These calculated values have been blurred a little, so none is exact.

Question: For chalcopyrite ZnSnSb$_{2}$(110) covered by bcc Mo(110) (remark: this method failed a lab check: a barrier's change between two metals on one substrate), what is the electron Schottky barrier in approximate r2SCAN+rVV10 with HSE06 band edges? Answer: about 0.08 eV.
For sample 7 of the contact of amorphous Ti$_{0.50}$Si$_{0.50}$ on silicon with Si replaced by B at plane 3, site 3 (4 Si neighbours), the change in electron Schottky barrier height expected from approximate r2SCAN (Ansatz, unrelaxed, k points: 4) is 0.6 eV.
With the approximate HSE06 + spin-orbit coupling functional, the energy of segregation from the bulk for Sb for Si in plane 2 (site 1, with 4 Si as neighbours) at a contact of amorphous Pt0.50Si0.50 on Si, sample 4 works out to about -1.15 eV.
For a system consisting of a boron–hydrogen defect pair (B$_{Ga}$–H$_{i}$) in GaAs, the approximate DFT-HSE06 binding energy of the complex for neutral pair from neutral constituents (positive = bound) is about 1.29 eV.
Result for N on O's site next to interstitial Zn in wurtzite ZnO (P63mc), approximate DFT-HSE06 level, binding energy of the complex for neutral pair from neutral constituents (positive = bound): about 2.94 eV.
Within the approximate DFT-r2SCAN approximation, the energy to transfer the dopant from the InAs interior to the interface for Cl as an interstitial at the interface of InAs on GaSb(001) (1.33×10¹⁴ per cm²) takes the value -0.12 eV.
Note on Al on Si's site next to B on Si's site in β-Si3N4 (P63/m): binding energy of the complex for (Al$_{Si}$–B$_{Si}$)$^{0}$ formed from Al$_{Si}^{0}$ + B$_{Si}^{0}$ (positive = bound) with approximate PBE0 is about 1.03 eV.
Using approximate r2SCAN (Ansatz, on a learned potential's structure, mesh ang: 32), we find that the per-defect segregation energy for a Σ3 twist (110) grain boundary in Mo with O in hole 1 is -1.4 eV.
Approximate r2SCAN+rVV10 with HSE06 band edges | Fm-3m HfN(100) on Fm-3m LiBr(100) (remark: this method failed a lab check: a barrier's change between two metals on one substrate) | hole Schottky barrier | 4.97 eV
The predicted binding energy of the complex for (F$_{i}$–F$_{i}$)$^{0}$ formed from F$_{i}^{0}$ + F$_{i}^{0}$ (positive = bound) for a fluorine–fluorine defect pair (F$_{i}$–F$_{i}$) in cubic CaF$_{2}$ (Fm$\bar{3}$m), using approximate DFT-HSE06, is about 0.2 eV.
Density functional theory with approximate DFT-r2SCAN puts the energy at the top of the highest solute-atom jump for Cu migration by the vacancy mechanism in TaN (P-6m2, WC-type, on Ta's site, paired with a vacancy of Ta) (remark: 2 of the search's elastic bands or relaxations gave no result, which could hide a lower path) at 0.7 eV.
With exchange and correlation described by approximate r2SCAN with HSE06 band edges, the hole Schottky barrier for the LaRh$_{2}$/GaN(0001) contact (remark: this method failed its lab check) is 1.42 eV.
Evaluating the segregation energy at the most favourable site for the Pt(Ag) alloy at 500 K with approximate DFT-r2SCAN gives about -0.5 eV.
[approximate DFT-r2SCAN] The vacancy formation energy for W migration by the vacancy mechanism in Rh (Fm-3m, fcc, on Rh's site, paired with a vacancy of Rh) is about 1.6 eV.
Approximate HSE06 + spin-orbit coupling puts the change in electron Schottky barrier height for a substitutional arsenic impurity at the amorphous-Ti$_{0.50}$Si$_{0.50}$-on-Si contact (sample 7, atomic plane 1, Si site 3, first shell of 4 Ti and 2 Si) at about 0.00 eV.
For Ga migration by the vacancy mechanism in Co (P63/mmc, hcp, on Co's site, paired with a vacancy of Co), we find the approximate DFT-r2SCAN diffusivity activation energy E$_{A}$ to be about 2.2 eV.
With the approximate HSE06 + spin-orbit coupling functional, the conduction band offset of the second layer with respect to the first layer for In0.3125Ga0.6875P/Si0.125Ge0.875 on GaAs(110) (remark: this method failed a lab check: barrier for electrons) works out to -0.19 eV.
In the approximate DFT-r2SCAN description of the a-Al$_{2}$O$_{3}$/Ni$_{3}$Au interface (remark: a learned potential made the glass), the unrelaxed work of adhesion is about 0.50 J/m^2.
